Note: every value here is a machine-learned estimate of the named method's result; none was calculated or measured. Some random noise has been added.

With exchange and correlation described by estimated r2SCAN+rVV10, the impurity-modified work of separation for the Sb(0001)/TiSi2(001) (C54 structure) boundary decorated with O at 4.4 atoms per nm² (remark: this method has passed no lab check, and failed one on pairs that react) is about 0.67 J/m².
The work of separation (relaxed separated slabs minus the joined interface, per unit area, with the impurity on its preferred side) that estimated r2SCAN assigns to the Zn(0001)-on-Al-ended 211 MAX-type Ti2AlC(0001) interface carrying Mn at an areal density of 12.4 nm^-2 (remark: not checked against measurements) is about 3.6 J/m².
If estimated HSE06 is used for one vanadium atom in an interstitial position trapped by a vacant site bordered by three N in substitutional positions in Si, the resulting interstitial binding energy (relative to the existing neutral cluster and a distant neutral interstitial, positive if bound) is 1.33 eV.
The value we adopt for the estimated r2SCAN relaxed separation work (lower of the values for leaving the impurity on the film or on the substrate) of Cd(0001) on B-ended NbB2(0001) (aluminium diboride structure) with an amount of B equivalent to 3/4 ML between them (remark: not checked against measurements) is 0.69 J/m².
The interface segregation energy that estimated r2SCAN assigns to Co at an interstitial site at the junction of ErSi (CrB type) and Ge(001) (remark: an idealized interface) is about -1.9 eV.
Applied to one Hf atom in an interstitial position and La on a host lattice site on neighbouring sites in C, estimated HSE06 gives the pair stabilization energy (energy saved by combining two neutral defects into a neutral complex) as about 5.8 eV.
In this work, the interfacial segregation energy (energy at the preferred interface site, taking the semiconductor interior as zero) for interstitial Cu at the SiGe(110) face beneath a layer of Mo (remark: an idealized interface) at the estimated r2SCAN level is -1.9 eV.
The estimated r2SCAN+rVV10 number for the interfacial work of separation of the Ce(111)/C54-type TiSi2(111) stack with B at a dose of 1.2e15 cm^-2 between the layers (remark: this method has passed no lab check, and failed one on pairs that react) is 2.74 J/m².
Estimated HSE06 puts the binding energy (separated minus paired, all defects neutral) for a pair of adjacent defects in InGaZnO4 comprising Hf occupying one In site and the Ta interstitial at -0.2 eV.
The predicted neutral-pair binding energy for an extra Mo atom between lattice sites adjacent to Se at a site normally held by O in α-Al2O3, using estimated HSE06, is about 0.11 eV.
Estimated HSE06 | an interstitial Hf atom with one Ca atom in place of a host Al atom as its nearest neighbour in AlAs (F-43m) | neutral-pair binding energy (positive when the pair is more stable than its separate neutral parts) | 2.5 eV
The interfacial work of separation (both surfaces relaxed, impurity retained by the one that binds it more strongly) that estimated r2SCAN assigns to CuZn(110)/CuAl2-type Ni2B(101) with 7.3e14 atoms/cm² of S between film and substrate (remark: not checked against measurements) is about 1.2 J/m².
The pair binding energy (energy of the isolated neutral defects minus that of the neutral pair) that estimated HSE06 assigns to SrTiO3 with Sb at a site normally held by O sitting right next to the Bi-on-O substitution is about 2.0 eV.
For Ni(111) in contact with Hf-ended orthorhombic perovskite-type SrHfO3(010) across an interface containing 5.0 H atoms per square nanometre (remark: this method failed a lab check: a work of adhesion's change between two substrates), we find the estimated r2SCAN+rVV10 interfacial work of separation to be 1.25 J/m2.
